Estimates, from a fitted model

# ML-estimated Debye temperature [K]; ML-estimated bulk modulus [GPa]; ML-estimated volume per atom [Å^3]; ML-estimated fusion temperature [K]; ML-estimated thermal conductivity [W m⁻¹ K⁻¹]
PrNi4Cd2 is 280 108 16.16 1277 19.7
Tl2Rh is 172 75 21.3 903 17.2
TmCu2Sn2 is 252 85 19.70 1256 30.2
Sr2Ca2P2O is 362 61 23.5 1779 1.69
GaCrNiPt is 242 177 13.34 1434 12.0
Ba2Ni3B4O11 is 416 85 11.54 1623 3.61
FeSi2F2 is 473 83 13.42 1072 5.00
S2Hg is 187 46.2 22.1 818 1.50
Ir3Zr7 is 209 132 20.1 1800 6.2
LaCo4As9Ge3 is 375 116 17.36 1339 3.02
TaSiNi2 is 287 217 12.56 1763 9.6
HfNi2Pb (Fm-3m, #225) is 216 141 15.65 1632 11.6
HfZrMo (Im-3m, #229) is 215 128 20.2 2004 19.2
NiSe4H2O4 (C2/c, #15) is 243 27.8 15.51 655 2.25
BaNiAs is 231 64 24.1 1383 9.0
SrEr2NiO5 is 382 145 12.78 2302 2.51
SrGa2Se4 (strontium selenogallate) is 223 34.5 26.8 1290 1.43
MgIn2 is 176 42.9 23.8 665 69
Li2SnPt is 255 89 15.42 1356 53
TaRh is 312 244 15.37 2579 41.3
Ir0.58Rh0.3456Cr0.0144Se2 is 232 112 18.93 1392 3.25
Hg3Au is 99.2 56 21.5 520 31.0
Y2Ir1.92Ru0.08O7 is 406 203 11.85 1962 4.46
Ba5Si2As6 is 220 39.8 31.3 1550 1.17